MgTi2Cd3Co4S12 (Immm) | ML-r2SCAN shifted to the HSE06 gap | onset of direct absorption at 10 per μm 2.06 eV
Cu3In2O6 (P21/m, monoclinic) | ML-r2SCAN shifted to the HSE06 gap | onset of direct absorption at 10 per μm 3.17 eV
Zn3PuO2F6 (P4bm, tetragonal) | ML-r2SCAN+rVV10 shifted to the HSE06 gap | onset of direct absorption at 10 per μm 5.39 eV
ordered Ca2MgW0.6Mo0.4O6 (I4/m, tetragonal) | ML-r2SCAN shifted to the HSE06 gap | onset of direct absorption at 10 per μm 4.31 eV
CaNbSbO6 (P-31c) | ML-r2SCAN shifted to the HSE06 gap | onset of direct absorption at 10 per μm 5.07 eV
K5AuO2Se (P4/mmm, tetragonal) | ML-r2SCAN+rVV10 shifted to the HSE06 gap | onset of direct absorption at 10 per μm 4.15 eV
NASICON-type CaTi4(PO4)6 | ML-r2SCAN shifted to the HSE06 gap | onset of direct absorption at 10 per μm 4.67 eV
B8H9Br3O3 (P21) | ML-r2SCAN+rVV10 shifted to the HSE06 gap | onset of direct absorption at 10 per μm 5.45 eV
Pb2TeCl2 (P-3m1) | ML-r2SCAN+rVV10 shifted to the HSE06 gap | onset of direct absorption at 10 per μm 2.92 eV
Cs2UO2Cl4 (P21/c) | ML-r2SCAN+rVV10 shifted to the HSE06 gap | onset of direct absorption at 10 per μm 4.74 eV
SnGeOF2 (C2/m, monoclinic) | ML-r2SCAN+rVV10 shifted to the HSE06 gap | onset of direct absorption at 10 per μm 4.28 eV
ThCdAg2TeAsS5 (P-1, triclinic) | ML-r2SCAN+rVV10 shifted to the HSE06 gap | onset of direct absorption at 10 per μm 2.51 eV
C30H30N2O16Ho2 (P-1, triclinic) | ML-r2SCAN+rVV10 shifted to the HSE06 gap | onset of direct absorption at 10 per μm 4.76 eV
Li4GeTeSe3 (Pmn21, orthorhombic) | ML-r2SCAN shifted to the HSE06 gap | onset of direct absorption at 10 per μm 3.40 eV
NaLiWO4 (R3c, rhombohedral) | ML-r2SCAN shifted to the HSE06 gap | onset of direct absorption at 10 per μm 6.90 eV
Ca3Co2Ni5Ge4O20 (Cm, monoclinic) | ML-r2SCAN+U shifted to the HSE06 gap | onset of direct absorption at 10 per μm 2.45 eV
K2Ti4Tl5Cl18 (I23, cubic) | ML-r2SCAN+U+rVV10 shifted to the HSE06 gap | onset of direct absorption at 10 per μm 2.60 eV
CeZrY2O6 (R3, rhombohedral) | ML-r2SCAN+U shifted to the HSE06 gap | onset of direct absorption at 10 per μm 2.47 eV
SrCuH3 (Cmc21, orthorhombic) | ML-r2SCAN shifted to the HSE06 gap | onset of direct absorption at 10 per μm 3.10 eV
TlTcHCl6 (P1, triclinic) | ML-r2SCAN+rVV10 shifted to the HSE06 gap | onset of direct absorption at 10 per μm 3.18 eV
ordered Mg0.5Hg0.5S (R3m, rhombohedral) | ML-r2SCAN shifted to the HSE06 gap | onset of direct absorption at 10 per μm 2.92 eV
Ge13H13F3O3S (Cc, monoclinic) | ML-r2SCAN+rVV10 shifted to the HSE06 gap | onset of direct absorption at 10 per μm 3.55 eV
LuYO2(O2) (Cm, monoclinic) | ML-r2SCAN shifted to the HSE06 gap | onset of direct absorption at 10 per μm 6.33 eV
Mn4GaSiF16 (R-3) | ML-r2SCAN+U shifted to the HSE06 gap | onset of direct absorption at 10 per μm 5.81 eV